Estimates for ideal, clean interfaces

crystal  method  work of interfacial separation [J/m^2]
I4/mmm WSi2(101) on P-6m2 MoC(10-10)  surrogate r2SCAN+rVV10  3.83